Machine-learning estimates, not calculations

According to ML-predicted HSE06 hybrid DFT, Sc on In's site next to interstitial C in bixbyite In2O3 (space group Ia-3) (remark: shallow levels aren't counted) has a transition level above valence band (+4/+2) of 1.83 eV. At the surrogate HSE06 hybrid DFT level, Cl in an interstitial position adjacent to a Si substitutional on Ga in wurtzite gallium mononitride (space group P6₃mc) (remark: shallow levels aren't counted) shows a transition level above valence band (+2/+1) of 1.83 eV. According to surrogate r2SCAN meta-GGA, Cu migration by the vacancy mechanism in NiSi (space group Pnma) (orthorhombic, on Si's site, paired with a vacancy of Si) has a migration barrier of 1.66 eV. At the ML-estimated HSE06 hybrid DFT level, a Hf substitutional on Al adjacent to a Cu substitutional on La in rhombohedral perovskite lanthanum aluminium oxide shows a binding energy (positive if they attract) (Fermi level at mid-gap) of 0.73 eV. According to estimated HSE06 hybrid DFT, a Sr substitutional on Hf adjacent to a C substitutional on O in ordered Hf₀.₅Zr₀.₅O₂ (space group Pc) (an ordered alloy) (remark: shallow levels aren't counted) has a transition level above valence band (-2/-4) of 3.9 eV. According to surrogate HSE06 hybrid DFT, O in an interstitial position adjacent to a Be substitutional in α-germanium (remark: shallow levels aren't counted) has a transition level above valence band (0/-2) of 0.03 eV. According to ML-estimated HSE06 hybrid DFT, a Mn substitutional on Zn adjacent to an Al substitutional on Zn in wurtzite zinc monoxide has a binding energy (positive if they attract) (Al_Zn(+1) + Mn_Zn(+1) → Al_Zn–Mn_Zn(+2)) of -0.42 eV. According to ML-estimated HSE06 hybrid DFT, a K substitutional on Al adjacent to a C substitutional on O in alpha-aluminum(III) oxide (space group R3̄c) has a binding energy (positive if they attract) (C_O(+3) + K_Al(-2) → C_O–K_Al(+1)) of 4.63 eV. At the ML-estimated HSE06 hybrid DFT level, Ag on Si's site next to Sb on Si's site in 4H-SiC (space group P63mc) (remark: shallow levels aren't counted) shows a transition level above valence band (-1/-2) of 2.04 eV. At the ML-estimated r2SCAN meta-GGA level, vacancy-mediated Ga diffusion on the Be sublattice in beryllium monoxide (space group P6₃mc) (wurtzite, 1- charge state) shows a migration barrier of 1.98 eV. According to estimated HSE06 hybrid DFT, a Te substitutional on N adjacent to a Lu substitutional on Al in wurtzite aluminium nitride has a binding energy (positive if they attract) (Fermi level at the conduction band's bottom) of 0.59 eV. According to ML-predicted HSE06 hybrid DFT, a Mo substitutional on Ga adjacent to a Li substitutional on Ga in β-gallium sesquioxide (space group C2/m) has a binding energy (positive if they attract) (Li_Ga(-1) + Mo_Ga(+2) → Li_Ga–Mo_Ga(+1)) of 2.23 eV. At the surrogate HSE06 hybrid DFT level, a Na substitutional on Hf adjacent to a Na substitutional on Hf in monoclinic hafnium(IV) oxide (space group P2₁/c) (remark: shallow levels aren't counted) shows a transition level above valence band (+1/0) of 0.42 eV. According to ML-estimated HSE06 hybrid DFT, Nb on In's site next to interstitial N in InGaZnO4 (space group P2/m) (an ordered alloy) has a binding energy (positive if they attract) (Nb_In(+2) + N_i(+1) → Nb_In–N_i(+3)) of -0.41 eV. According to ML-predicted HSE06 hybrid DFT, a P substitutional on Ga adjacent to a P substitutional on Ga in zinc-blende gallium monoarsenide (space group F4̄3m) has a binding energy (positive if they attract) (P_Ga(+1) + P_Ga(+1) → P_Ga–P_Ga(+2)) of 0.63 eV. According to estimated HSE06 hybrid DFT, a K substitutional on Ga adjacent to a B substitutional on Ga in zinc-blende gallium monophosphide (space group F4̄3m) has a binding energy (positive if they attract) (between neutral defects) of 0.76 eV. According to surrogate HSE06 hybrid DFT, Co in an interstitial position adjacent to a Si substitutional on Ge in rutile germanium(IV) oxide (space group P4₂/mnm) has a binding energy (positive if they attract) (Si_Ge(0) + Co_i(+3) → Si_Ge–Co_i(+3)) of 0.25 eV. At the ML-estimated HSE06 hybrid DFT level, a vacancy on the O sublattice adjacent to a C substitutional on O in rutile tin(IV) oxide (space group P4₂/mnm) (remark: shallow levels aren't counted) shows a transition level above valence band (+1/0) of 2.6 eV. According to ML-predicted r2SCAN meta-GGA, vacancy-mediated Zr diffusion on the Si sublattice in elemental silicon (space group Fd3̄m) (diamond-cubic, 1+ charge state) has a migration barrier of 2.43 eV. At the surrogate HSE06 hybrid DFT level, a Sc substitutional on Si adjacent to a C substitutional on Si in α-quartz silicon(IV) oxide (space group P3₂21) (remark: shallow levels aren't counted) shows a transition level above valence band (+1/0) of 0.69 eV. According to ML-predicted HSE06 hybrid DFT, a Ge self-interstitial adjacent to a Bi substitutional on Si in zinc-blende Si₀.₅Ge₀.₅ (an ordered alloy) (remark: shallow levels aren't counted) has a transition level above valence band (+3/+1) of 0.15 eV. At the ML-HSE06 hybrid DFT level, a Si substitutional on Ce adjacent to a Ba substitutional on Ce in fluorite ceric oxide (remark: shallow levels aren't counted) shows a transition level above valence band (0/-1) of 1.22 eV. According to ML-predicted HSE06 hybrid DFT, Na in an interstitial position adjacent to an O substitutional on S in 2H-moly disulfide (space group P6₃/mmc) has a binding energy (positive if they attract) (O_S(0) + Na_i(+1) → O_S–Na_i(+1)) of 0.1 eV. At the estimated HSE06 hybrid DFT level, vacancy-mediated La diffusion on the B sublattice in boron monoarsenide (space group F4̄3m) (zinc-blende, 3+ charge state) shows a migration barrier of 4.17 eV.